Output of a DFT surrogate for possibly hypothetical materials (not calculations):

[ML-r2SCAN+D3] melt-quenched amorphous Ge0.39As0.35Se0.26 (remark: a learned potential made the glass): formation energy = 0.00 eV/atom
[ML-r²SCAN] a-Co0.92Nb0.04B0.04 (remark: a learned potential made the glass): formation energy = 0.10 eV/atom